Output of a DFT surrogate for real and hypothetical materials (not calculations):

With ML-r2SCAN meta-GGA, we obtain for Ca3Ag8 (space group Im-3m) a ρλ of 20 ×10⁻¹⁶ Ω m².
With ML-r2SCAN meta-GGA, we obtain for TaTi5B3 (space group C2/m) a ρλ of 16 ×10⁻¹⁶ Ω m².
Calculations on CuZrGeP (space group #129) with ML-r2SCAN meta-GGA yield a ρλ of 35 ×10⁻¹⁶ Ω m².
With ML-r2SCAN meta-GGA, we obtain for Sr5Ni4 (space group #71) a ρλ of 32 ×10⁻¹⁶ Ω m².
Calculations on Sc2TaGePd12W2 (space group #12) with ML-r2SCAN meta-GGA yield a ρλ of 22 ×10⁻¹⁶ Ω m².
Calculations on Sn2GaSm (space group #11) with ML-r2SCAN meta-GGA yield a ρλ of 30 ×10⁻¹⁶ Ω m².
With ML-r2SCAN meta-GGA, we obtain for AlIn2Cu8 (space group #71) a ρλ of 10 ×10⁻¹⁶ Ω m².
Calculations on IrTi3S6 (space group #148) with ML-r2SCAN meta-GGA yield a ρλ of 24 ×10⁻¹⁶ Ω m².
With ML-r2SCAN meta-GGA, we obtain for Ga3Ir4ZrY2 (space group #115) a ρλ of 20 ×10⁻¹⁶ Ω m².
Calculations on V5Zn4 (space group P63/mcm) with ML-r2SCAN meta-GGA yield a ρλ of 23 ×10⁻¹⁶ Ω m².
With ML-r2SCAN meta-GGA, we obtain for RhNiZrSi (space group #119) a ρλ of 45 ×10⁻¹⁶ Ω m².
With ML-r2SCAN meta-GGA, we obtain for AgCu2Ca2 (space group #65) a ρλ of 13 ×10⁻¹⁶ Ω m².
With ML-r2SCAN meta-GGA, we obtain for ZnRh12B5 (space group #139) a ρλ of 12 ×10⁻¹⁶ Ω m².
With ML-r2SCAN meta-GGA, we obtain for CuIr2Zn4 (space group Fd-3m) a ρλ of 15 ×10⁻¹⁶ Ω m².
With ML-r2SCAN meta-GGA, we obtain for GaZn2 (space group #63) a ρλ of 8 ×10⁻¹⁶ Ω m².
Calculations on Al5RuBa (space group #123) with ML-r2SCAN meta-GGA yield a ρλ of 18 ×10⁻¹⁶ Ω m².
With ML-r2SCAN meta-GGA, we obtain for IrAl8 (space group #146) a ρλ of 13 ×10⁻¹⁶ Ω m².
With ML-r2SCAN meta-GGA, we obtain for Co8TaLa3 (space group #160) a ρλ of 26 ×10⁻¹⁶ Ω m².
With ML-r2SCAN meta-GGA, we obtain for PdNb3Se6 (space group R-3) a ρλ of 29 ×10⁻¹⁶ Ω m².
Calculations on IrMoTeLaS2 (space group #156) with ML-r²SCAN+rVV10 yield a ρλ of 168 ×10⁻¹⁶ Ω m².
Calculations on Sn4Cu2Y (space group #139) with ML-r2SCAN meta-GGA yield a ρλ of 15 ×10⁻¹⁶ Ω m².
With ML-r2SCAN meta-GGA, we obtain for FeCu (space group P3m1) a ρλ of 9 ×10⁻¹⁶ Ω m².
Calculations on Bi6CoFePt2 (space group R3) with ML-r2SCAN meta-GGA yield a ρλ of 29 ×10⁻¹⁶ Ω m².
Calculations on Li3AlV8Ge3C (space group Cmcm) with ML-r2SCAN meta-GGA yield a ρλ of 29 ×10⁻¹⁶ Ω m².